Estimates from a network trained on simulations for possibly hypothetical materials (not simulated directly).

[ML-r²SCAN+rVV10 with HSE06 band edges] diyttrium carbide (0001)/hexagonal zinc sulfide (10-10) [4H polytype] contact (remark: this method failed a lab check): electron barrier = 0.77 eV
[ML-r²SCAN+rVV10 with HSE06 band edges] titanium trialuminide (001)/indium monosulfide (101) contact (remark: this method failed a lab check): electron barrier = 0.47 eV
[ML-r²SCAN+rVV10 with HSE06 band edges] TiW(110) [bcc (110)]/strontium oxide (100) contact (remark: this method failed a lab check): electron barrier = 0.55 eV
[ML-r²SCAN+rVV10 with HSE06 band edges] vanadium aluminum carbide (0001)/lanthanum niobate (010) contact (remark: this method failed a lab check): electron barrier = 0.81 eV
[ML-r²SCAN+rVV10 with HSE06 band edges] Ag3Sn(001)/indium arsenide (110) contact (remark: this method failed a lab check): electron barrier = -0.27 eV
[ML-r²SCAN+rVV10 with HSE06 band edges] zirconium disilicide (010)/Ba2ZrS4(001) contact (remark: this method failed a lab check): electron barrier = -0.76 eV
[ML-r²SCAN+rVV10 with HSE06 band edges] MgAg(110)/magnesium oxide (100) contact (remark: this method failed a lab check): electron barrier = 3.07 eV
[ML-r²SCAN+rVV10 with HSE06 band edges] thulium(10-10)/CaPtO3(011) contact (remark: this method failed a lab check; 4f levels left out): electron barrier = 1.35 eV
[ML-r²SCAN+rVV10 with HSE06 band edges] ErMg(100)/tricalcium tungstate (010) contact (remark: this method failed a lab check; 4f levels left out): electron barrier = 0.20 eV
[ML-r²SCAN+rVV10 with HSE06 band edges] ScRh3(111)/RbHgF3(100) contact, coincidence cell 2 (remark: this method failed a lab check): electron barrier = -0.20 eV
[ML-r²SCAN+rVV10 with HSE06 band edges] YRh2(111)/GST124(0001) contact (remark: this method failed a lab check): electron barrier = 0.07 eV
[ML-r²SCAN+rVV10 with HSE06 band edges] Y5Si3(0001)/cubic hafnium oxide (110) contact (remark: this method failed a lab check): electron barrier = 1.02 eV
[ML-r²SCAN+rVV10 with HSE06 band edges] zinc(0001)/magnesium oxide (100) contact, coincidence cell 2 (remark: this method failed a lab check): electron barrier = 3.53 eV
[ML-r²SCAN+rVV10 with HSE06 band edges] niobium-tin(110)/cadmium diphosphide (010) contact, coincidence cell 2 (remark: this method failed a lab check): electron barrier = 1.17 eV
[ML-r²SCAN+rVV10 with HSE06 band edges] PdCoO2(0001)/tungsten trioxide (001) contact (remark: this method failed a lab check): electron barrier = -0.61 eV
[ML-r²SCAN+rVV10 with HSE06 band edges] TiTc(110)/thallium hexachloroplatinate (111) contact (remark: this method failed a lab check): electron barrier = 0.29 eV
[ML-r²SCAN+rVV10 with HSE06 band edges] iron platinum (001)/BaZrTe3(100) [Pnma] contact (remark: this method failed a lab check): electron barrier = 0.05 eV
[ML-r²SCAN+rVV10 with HSE06 band edges] palladium silicide (11-21)/Cu2HgSiS4(010) contact (remark: this method failed a lab check): electron barrier = 0.54 eV
[ML-r²SCAN+rVV10 with HSE06 band edges] LiTl(100)/tin dioxide (100) contact (remark: this method failed a lab check): electron barrier = -0.60 eV
[ML-r²SCAN+rVV10 with HSE06 band edges] silver(100)/Zn2Sn(111) [Fm-3m] contact (remark: this method failed a lab check): electron barrier = 0.35 eV
[ML-r²SCAN+rVV10 with HSE06 band edges] copper dialuminide (211)/La2Pd2O5(110) contact (remark: this method failed a lab check): electron barrier = 0.65 eV
[ML-r²SCAN+rVV10 with HSE06 band edges] palladium diantimonide (100)/lead zirconate (011) contact, coincidence cell 2 (remark: this method failed a lab check): electron barrier = 1.35 eV
[ML-r²SCAN+rVV10 with HSE06 band edges] P6/mmm ThNi2(0001) on Pa-3 RuS2(100) (remark: this method failed a lab check): electron barrier = 0.15 eV
[ML-r²SCAN+rVV10 with HSE06 band edges] nickel(100)/lithium bromide (100) contact (remark: this method failed a lab check): electron barrier = 2.39 eV